Estimated by a model fitted to DFT

- GaN (0001)B (P6$_{3}$mc) deposited on Li$_{2}$O (111) (Fm-3m): surrogate r²SCAN+rVV10 W$_{sep}$ 1.9 J/m^2
- YGa$_{2}$ (0001) (P6/mmm) deposited on CuS (0001) (P6$_{3}$/mmc): surrogate r²SCAN+rVV10 W$_{sep}$ 4 J/m^2